Properties predicted by machine learning for real and hypothetical materials (not calculations)

[ML-RPBE] Sr3Al3Si2(112) (space group Cmcm, orthorhombic): CH3 adsorption energy (RPBE) = 0.25 eV
[ML-r²SCAN] Ti4VIn3 (space group I4/mmm), (001) surface: oxygen adsorption energy calculated with the r²SCAN functional = -2.94 eV
[an ML model of the study of adsorption in HSE06 (starting from r2SCAN's structures)] Ca3Ag3Rb8(10-14) (space group R-3m, rhombohedral): HSE06 ΔE_ads(H) = -0.40 eV
[ML-r²SCAN] Hf3Ru4Si (space group R-3m), (11-20) surface: hydrogen adsorption energy calculated with the r²SCAN functional = -1.04 eV